| Crystal | Theory | Remark | Hole barrier [eV] |
|---|---|---|---|
| tetragonal MoO2(100)/cubic Rb2Se(110) contact | ML-r²SCAN+rVV10 with HSE06 band edges | this method failed a lab check | 0.88 |
| cubic TiN(100)/orthorhombic As2SO6(001) contact | ML-r²SCAN+rVV10 with HSE06 band edges | this method failed a lab check | 4.09 |
| tetragonal TiAl3(001)/hexagonal MoTe2(0001) contact | ML-r²SCAN+rVV10 with HSE06 band edges | this method failed a lab check | 0.80 |
| cubic TiRu(110)/rhombohedral Bi2GeTe4(0001) contact | ML-r²SCAN+rVV10 with HSE06 band edges | this method failed a lab check | 0.74 |
| Pm-3m MgPd(110) on Pm-3m RbCaF3(110) | ML-r²SCAN+rVV10 with HSE06 band edges | this method failed a lab check | 6.58 |
| P-3m1 Ta2C(01-11) on P63/m Si3N4(10-10) | ML-r²SCAN+rVV10 with HSE06 band edges | this method failed a lab check | 2.46 |
| α-Pt2Si(100)/LiAgO(101) (I4/mmm) contact | ML-r²SCAN+rVV10 with HSE06 band edges | this method failed a lab check | 1.33 |
| fcc Rh(100)/tetragonal BaS3(100) contact | ML-r²SCAN+rVV10 with HSE06 band edges | this method failed a lab check | 1.06 |
| pyrite-type PdSb2(100)/rock-salt NaH(100) contact | ML-r²SCAN+rVV10 with HSE06 band edges | this method failed a lab check | 1.65 |
| cubic NiAl(110)/cubic BP(110) contact | ML-r²SCAN+rVV10 with HSE06 band edges | this method failed a lab check | 0.79 |
| orthorhombic TiSi(001)/orthorhombic Ag2BaSnSe4(100) contact | ML-r²SCAN+rVV10 with HSE06 band edges | this method failed a lab check | 0.10 |
| Pm-3m MgAu(100) on F-43m BP(111)A, fit 3 | ML-r²SCAN+rVV10 with HSE06 band edges | this method failed a lab check | 0.75 |
| cubic TiIr3(110)/orthorhombic AlInN2(010) [wurtzite (10-10)] contact | ML-r²SCAN+rVV10 with HSE06 band edges | this method failed a lab check | 1.79 |
| cubic LaSe(100)/orthorhombic AlGaN2(010) [wurtzite (10-10)] contact, coincidence cell 3 | ML-r²SCAN+rVV10 with HSE06 band edges | this method failed a lab check | 2.72 |
| L12 VRh3(100)/cubic BaO(100) contact, coincidence cell 2 | ML-r²SCAN+rVV10 with HSE06 band edges | this method failed a lab check | 3.01 |
| hexagonal WN(10-10)/trigonal MgCl2(0001) contact | ML-r²SCAN+rVV10 with HSE06 band edges | this method failed a lab check | 4.09 |
| hexagonal Ti(0001)/orthorhombic InGaN2(100) [wurtzite (11-20)] contact | ML-r²SCAN+rVV10 with HSE06 band edges | this method failed a lab check | 1.81 |
| cubic RuAl(110)/cubic MnO(100) contact | ML-r²SCAN+rVV10 with HSE06 band edges | this method failed a lab check | 1.72 |
| body-centered tetragonal In(110)/cubic AgSbF6(100) contact | ML-r²SCAN+rVV10 with HSE06 band edges | this method failed a lab check | 2.96 |
| orthorhombic Co2Si(101)/monoclinic ScTaO4(010) contact | ML-r²SCAN+rVV10 with HSE06 band edges | this method failed a lab check | 4.26 |
| orthorhombic Ag3Sn(001)/TiO2(101) (I41/amd) contact | ML-r²SCAN+rVV10 with HSE06 band edges | this method failed a lab check | 3.48 |
| cubic TbHg(110)/hexagonal GaN(10-10) contact | ML-r²SCAN+rVV10 with HSE06 band edges | this method failed a lab check; 4f levels left out | 2.18 |
| Cmcm CaAg(111) on Immm Rb2PtS2(011) | ML-r²SCAN+rVV10 with HSE06 band edges | this method failed a lab check | 2.10 |
| tetragonal MoSi2(001)/cubic C(111) contact, coincidence cell 2 | ML-r²SCAN+rVV10 with HSE06 band edges | this method failed a lab check | 1.10 |
| hexagonal Ru(10-10)/tetragonal AgAlSe2(101) contact | ML-r²SCAN+rVV10 with HSE06 band edges | this method failed a lab check | 1.40 |
| fcc Ag(110)/ilmenite-type CaSnO3(0001) contact | ML-r²SCAN+rVV10 with HSE06 band edges | this method failed a lab check | 3.57 |
| bcc V(110)/orthorhombic LaCrO3(001) contact | ML-r²SCAN+rVV10 with HSE06 band edges | this method failed a lab check | 2.97 |
| fcc Rh(111)/hexagonal WSe2(0001) contact | ML-r²SCAN+rVV10 with HSE06 band edges | this method failed a lab check | 0.72 |
| cubic TiN(100)/tetragonal SnO2(100) contact | ML-r²SCAN+rVV10 with HSE06 band edges | this method failed a lab check | 3.33 |
| tetragonal VNi3(001)/cubic CaO(100) contact | ML-r²SCAN+rVV10 with HSE06 band edges | this method failed a lab check | 4.08 |
| hexagonal TiB2(0001)/tetragonal Pb2ZrTiO6(100) [perovskite (110)] contact | ML-r²SCAN+rVV10 with HSE06 band edges | this method failed a lab check | 2.82 |
| fcc Al(100)/rhombohedral Bi2Se3(0001) contact | ML-r²SCAN+rVV10 with HSE06 band edges | this method failed a lab check | 1.11 |